Estimated by a model fitted to DFT

Within surrogate HSE06, a complex of phosphorus on the gallium site and tin replacing a gallium atom in β-Ga2O3 in C2/m is found to have a E_B (neutral) of 0.24 eV.
Substitutional titanium on the silicon sublattice beside a Mg_Si substitution in diamond cubic Si in Fd-3m was studied in ML-estimated HSE06, where its pair binding energy for a Fermi level at mid-gap equals 0.67 eV.
The Sr_Si substitutional defect as a nearest neighbour of the Se_O substitutional defect in orthorhombic Si2N2O was studied in ML-estimated HSE06, where its pair binding energy (Se_O(0) + Sr_Si(-1) → Se_O–Sr_Si(-1)) equals 1.64 eV.
Within surrogate HSE06, one Ti atom in place of a host C atom next to a single I atom replacing Si in 4H-SiC in P63mc is found to have a stabilization energy of the pair in I_Si(+1) + Ti_C(0) → I_Si–Ti_C(+1) of 1.23 eV.
Hf at a site normally held by O directly beside Al occupying one Hf site in HfO2 in Pca21 was studied in ML-HSE06, where its binding energy of the pair in charge state -3 equals 0.81 eV.
Within estimated HSE06, F on Si's site next to Sn on Ge's site in zinc-blende SiGe (an ordered alloy) is found to have a binding energy at E_F = the valence band's top of 0.46 eV.
Mn on the Al sublattice immediately neighbouring Li occupying one Al site in wurtzite AlN was studied in surrogate HSE06, where its energy gain upon Li_Al(-1) + Mn_Al(+1) → Li_Al–Mn_Al(0) equals 1.38 eV.
The O_N-Zn_Si pair in β-Si3N4 was studied in ML-predicted HSE06, where its neutral-state association energy equals 5.07 eV.
Within ML-predicted HSE06, a nearest-neighbor pair of an extra, interstitial Cu atom and an Al atom occupying a C site in diamond is found to have an energy lowering upon pairing, Al_C(0) + Cu_i(+1) → Al_C–Cu_i(+1) of 1.22 eV.
Within ML-predicted HSE06, Li replacing a Ga atom beside an As atom occupying an O site in InGaZnO4 in P2/m (an ordered alloy) is found to have a binding energy for As_O(+3) + Li_Ga(0) → As_O–Li_Ga(+3) of 5.21 eV.
Within ML-estimated HSE06, Ag on Ge's site next to Te on Ge's site in germanium is found to have a binding energy for E_F pinned at the conduction band's bottom of 1.61 eV.
An interstitial Cu atom next to one Y atom in place of a host Zr atom in monoclinic ZrO2 was studied in ML-predicted HSE06, where its fixed-charge binding energy for Y_Zr(-1) + Cu_i(-1) → Y_Zr–Cu_i(-2) equals 0.05 eV.